Estimates for ideal, clean interfaces

Pm-3m NbO(100) on I4/m Ga2Te5(121)
functional: ML-estimated r2SCAN+rVV10
remark: this method failed a lab check: work of separation
work of separation: 2.31 J/m²

Cu (100) on MgAl2C2 (10-11)
functional: ML-estimated r2SCAN+rVV10
remark: this method failed a lab check: work of separation
work of separation: 2.01 J/m²